Surrogate-model predictions

## ScRh3(111) covered by RuB2(001)
estimated r2SCAN+rVV10 results
work of separation: 4.35 J/m²